Estimates, from a fitted model

# ML-estimated formation energy [eV atom⁻¹]; ML-estimated thermal conductivity [W m⁻¹ K⁻¹]
NaNdH4 (space group P-6, no. 174), -0.50 3.29
AgHF2 (silver bifluoride), -1.4 1.06
KNd4Pt4BrO17, -1.9 2.20
V4Zn7C3O23, -2.0 1.92
Ga3Pd2, -0.62 52
Al3GaSe3O15, -1.9 3.72
Sr2Yb2P4S15, -1.2 1.16
Ag0.92Co1.449Cu0.621S4 (space group Fd-3m, no. 227), -0.39 2.73
LuSbO4, -2.7 5.2
MnAl2, -0.22 18.9
ErZn4, -0.37 30.8
CoAs0.1P2.82, -0.44 20.0
MgTeH8O8 (space group P21/c), -1.3 1.43
Sr3Sm2H6O9, -2.5 1.78
In4GeO4, -1.4 3.42
Nd1.8La0.2O3, -3.7 2.09
Mo23C6, -0.08 29.9
Y2ZnAg3AsS8, -1.0 0.62
Rb5Zn4H13, -0.27 1.65
K3LiSO3, -1.8 1.12
IrFe2O6, -1.2 14.4
GdIr, -0.70 19.5
LuCr5, 0.05 18.3
Ir0.96Cu0.04O2, -0.8 74